Machine-learning estimates, not calculations

[ML-predicted HSE06] zinc-blende InP, F in place of one P atom paired with substitutional Sn on the In sublattice (remark: shallow levels aren't counted): (+3/+1) level measured from the valence band maximum = 0.27 eV
[ML-HSE06] β-Ga2O3, Ti on Ga's site next to interstitial Cr: binding energy (positive if they attract) (Fermi level at the host's own trapped hole's level) = -1.16 eV
[estimated HSE06] 4H-SiC, O on C's site next to interstitial Cr: binding energy (positive if they attract) (O_C(+1) + Cr_i(+1) → O_C–Cr_i(+2)) = 0.82 eV
[ML-predicted HSE06] BN (F-43m), Cu_B-F_i complex (remark: shallow levels aren't counted): 0/-1 level relative to the VBM = 1.64 eV
[surrogate HSE06] cubic Y2O3, nearest-neighbour pair of interstitial H and one W atom in place of a host Y atom: binding energy for W_Y(0) + H_i(-1) → W_Y–H_i(-1) = 0.53 eV
[surrogate HSE06] alpha-quartz SiO2 (P3221), nearest-neighbor pair of an extra, interstitial Fe atom and a F atom occupying an O site (remark: shallow levels aren't counted): transition level below conduction band (0/-1) = 2.05 eV
[ML-HSE06] 2H-AlN, vacancy on the N site paired with a Ni interstitial (remark: shallow levels aren't counted): thermodynamic charge transition level (+1/0) from the valence band = 3.8 eV
[estimated HSE06] ferroelectric orthorhombic HfO2, Se_O substitutional defect immediately neighbouring the La-on-Hf substitution (remark: shallow levels aren't counted): distance of the +3/+1 level below the conduction band = 4.82 eV